Estimated by a model fitted to DFT

{"formula": "InI(001) (Cmcm) with an AlN(101̄0) (P6₃mc) overlayer", "xc": "ML-r2SCAN+rVV10", "W_sep [J/m^2]": 0.85}
{"formula": "Rh(111) on V2C(111) (ζ-Fe2N structure)", "xc": "ML-r2SCAN+rVV10", "remark": "this method has passed no lab check, and failed one on pairs that react", "W_sep [J/m^2]": 4.67}
{"formula": "VN(100) (Fm3̄m) with a PdCoO₂(0001) (R3̄m) overlayer", "xc": "ML-r2SCAN+rVV10", "W_sep [J/m^2]": 3.25}
{"formula": "Fm-3m Cs2TeBr6(100) on Fm-3m KI(100)", "xc": "ML-r2SCAN+rVV10", "W_sep [J/m^2]": 0.14}
{"formula": "MoTe₂(0001) (P6₃/mmc) with a Ti₅Al₂C₃(0001) (R3̄m) overlayer", "xc": "ML-r2SCAN+rVV10", "remark": "this method failed a lab check: work of separation", "W_sep [J/m^2]": 2.09}
{"formula": "ScS(100) (Fm3̄m) with a SrSn(001) (Cmcm) overlayer", "xc": "ML-r2SCAN+rVV10", "W_sep [J/m^2]": 0.69}
{"formula": "Pm-3m YPt3(100) on C2/m Al2O3(100)", "xc": "ML-r2SCAN+rVV10", "remark": "this method failed a lab check: work of separation", "W_sep [J/m^2]": 0.86}
{"formula": "C2/m Hf2Te(001) on P63/mmc NbSe2(0001)", "xc": "ML-r2SCAN+rVV10", "W_sep [J/m^2]": 1.05}
{"formula": "Ge(110) (Fd3̄m) with a Nb₃Si₂(110) (P4/mbm) overlayer", "xc": "ML-r2SCAN+rVV10", "remark": "this method failed a lab check: work of separation", "W_sep [J/m^2]": 3.35}
{"formula": "MgF₂(100) (P4₂/mnm) with a PbSe(100) (Fm3̄m) overlayer", "xc": "ML-r2SCAN+rVV10", "W_sep [J/m^2]": 0.25}
{"formula": "ScTaO₄(010) (P2/c) with a NiGe(001) (Pnma) overlayer", "xc": "ML-r2SCAN+rVV10", "remark": "this method failed a lab check: work of separation", "W_sep [J/m^2]": 0.72}
{"formula": "Pnnm CuSe2(101) on P4/mmm CoPt(001)", "xc": "ML-r2SCAN+rVV10", "W_sep [J/m^2]": 2.75}
{"formula": "R-3m KBiS2(11-20) on P63mc CdBr2(0001) [4H polytype]", "xc": "ML-r2SCAN+rVV10", "W_sep [J/m^2]": 0.27}
{"formula": "BaTe₂(112) (I4/mcm) with a Tl₂PtCl₆(100) (Fm3̄m) overlayer", "xc": "ML-r2SCAN+rVV10", "W_sep [J/m^2]": 0.43}
{"formula": "La(111) (Fm3̄m) with a ZrSi₂(001) (Cmcm) overlayer", "xc": "ML-r2SCAN+rVV10", "W_sep [J/m^2]": 2.65}
{"formula": "R3m InSe(0001) on Pnma BaCu2S2(101)", "xc": "ML-r2SCAN+rVV10", "W_sep [J/m^2]": 0.27}
{"formula": "SrTe(100) (Fm3̄m) with a Rb₂PtCl₆(110) (Fm3̄m) overlayer", "xc": "ML-r2SCAN+rVV10", "W_sep [J/m^2]": 0.29}
{"formula": "SrTiN₂(001) (P4/nmm) with an AlInP₂(100) (P4̄m2) [zincblende (110)] overlayer", "xc": "ML-r2SCAN+rVV10", "W_sep [J/m^2]": 0.87}
{"formula": "Ta₆S(101̄) (C2/c) with a TmMg(110) (Pm3̄m) overlayer", "xc": "ML-r2SCAN+rVV10", "W_sep [J/m^2]": 2.84}
{"formula": "Cu₃VS₄(110) (P4̄3m) with an YbHg(110) (Pm3̄m) overlayer", "xc": "ML-r2SCAN+rVV10", "remark": "this method failed a lab check: work of separation", "W_sep [J/m^2]": 1.77}
{"formula": "Ag₂SO₄(001) (Fddd) with a TiO(001) (C2/m) overlayer", "xc": "ML-r2SCAN+rVV10", "remark": "this method failed a lab check: work of separation", "W_sep [J/m^2]": 2.12}
{"formula": "KPrO₂(101̄4) (R3̄m) with a Ti₂AlN(0001) (P6₃/mmc) overlayer", "xc": "ML-r2SCAN+rVV10", "remark": "this method failed a lab check: work of separation", "W_sep [J/m^2]": 1.05}
{"formula": "Mo₂N(001) (I4₁/amd) with a CrB(010) (Cmcm) overlayer", "xc": "ML-r2SCAN+rVV10", "W_sep [J/m^2]": 5.92}
{"formula": "SiO₂(001) (I4̄2d) with a Cr₂AlC(0001) (P6₃/mmc) overlayer", "xc": "ML-r2SCAN+rVV10", "remark": "this method failed a lab check: work of separation", "W_sep [J/m^2]": 2.58}
{"formula": "Immm V3B4(001) on P42/mnm IrO2(110)", "xc": "ML-r2SCAN+rVV10", "W_sep [J/m^2]": 4.46}
{"formula": "WSi₂(001) (I4/mmm) with a TaMoN(001) (P4/nmm) overlayer", "xc": "ML-r2SCAN+rVV10", "W_sep [J/m^2]": 3.55}
{"formula": "Fm-3m NbC(100) on P63/mmc NiSb(10-10)", "xc": "ML-r2SCAN+rVV10", "W_sep [J/m^2]": 0.94}
{"formula": "CaMg₂N₂(101̄1) (P3̄m1) with a CuInS₂(101) (I4̄2d) overlayer", "xc": "ML-r2SCAN+rVV10", "W_sep [J/m^2]": 0.87}
{"formula": "Ta₅Si₃(101) (I4/mcm) with a Ti₃Se₄(101̄0) (P6₃/m) overlayer", "xc": "ML-r2SCAN+rVV10", "W_sep [J/m^2]": 2.33}
{"formula": "K(100) (Im3̄m) with a TiRu(111) (Pm3̄m) overlayer", "xc": "ML-r2SCAN+rVV10", "W_sep [J/m^2]": 1.28}
{"formula": "I4/m Hf5Te4(110) on P42/mnm RuO2(100)", "xc": "ML-r2SCAN+rVV10", "W_sep [J/m^2]": 2.53}
{"formula": "Ir(110) (Fm3̄m) with a Mg(101̄0) (P6₃/mmc) overlayer", "xc": "ML-r2SCAN+rVV10", "W_sep [J/m^2]": 4.2}